Predictions of a model fitted to DFT for known or invented materials (not simulated directly).

We ran ML-DFT (r2SCAN) on the neutral V(Bi) defect in LiBi3O8 (Cmmm) (in the bismuth-rich limit) and found that its ΔEf is 7.47 eV.